Crystal  Space group  Case  Method  Remark  Result
MgSrSbCl  R3̄m, No. 166  -  ML-r2SCAN+SOC  -  r2SCAN-calculated gap including spin-orbit effects 1.61 eV
ZnPb₇Se₈  F4̄3m, No. 216  Se interstitial (Seᵢ)  ML-HSE06 hybrid DFT  further charges may be stable  (+/0) donor level below the conduction band 0.75 eV
TaPd  Pm3̄m, No. 221  neutral vacant Pd site (Va(Pd)), Pd-rich  ML-r2SCAN meta-GGA  -  unrelaxed defect formation energy 2.73 eV
BiRh₄Y₂Ge₃  P4̄m2, No. 115  -  ML-r2SCAN meta-GGA  -  L* value 75.2
Co₂GeS₄  I4̄2m, No. 121  -  ML-r2SCAN meta-GGA  -  magnetization 0.000 T
Mg₃Co₅  Cmmm, No. 65  -  ML-r2SCAN meta-GGA  -  largest local moment 1.96 μ_B
SnMgCa₄  C2/c, No. 15  -  ML-r2SCAN meta-GGA  -  atomic volume 35.0 A^3/atom
Sn₂Gd₂Sm  Amm2, No. 38  -  ML-r2SCAN meta-GGA  4f levels left out  predicted fundamental gap including spin–orbit effects 0.00 eV
CoNi21Te15Se28  C2/m  -  ML-r2SCAN+rVV10  -  volume-normalized absorption cross section of a small nanosphere in water (700–1350 nm) 4.85 μm²/μm³
LiAgSe₄  P2₁/c, No. 14  -  ML-DD-r2SCANH with spin-orbit coupling  -  lowest direct band-to-band transition energy minus band gap in DD-r2SCANH 0.144 eV
Ga₄CuRh₃Ca₂  P4̄m2, No. 115  -  ML-r2SCAN meta-GGA  -  interband part of Im ε(ω) at a photon energy of 0.5 eV 100
Pd₄Cl₃Zn  I4/mmm, No. 139  -  ML-r2SCAN meta-GGA  -  C11 96 GPa